crystal & symmetry & method & mean field temperature [K] \\
\hline
AgF$_{12}$MnTlV$_2$Zn & No. 4 & ML-r²SCAN+U & 11 \\